Output of a DFT surrogate (not first-principles results):

cubic Y$_6$In$_5$Sn$_{12}$PtAu$_3$ [Im$\bar{3}$m] was studied in ML-DFT-r2SCAN, where its resistivity at 300 K equals 56 μΩ cm.

Within ML-DFT-PBEsol, NpSi3 [C2/m] is found to have a resistivity at 300 K of 86 μΩ cm.

Within ML-DFT-r2SCAN, monoclinic Sr$_2$MgReN$_4$ [P2$_1$/m] is found to have a resistivity at 300 K of 111 μΩ cm.

monoclinic SrZrSi$_2$BMo$_3$C$_2$ [C2] was studied in ML-DFT-r2SCAN, where its resistivity at 300 K equals 64 μΩ cm.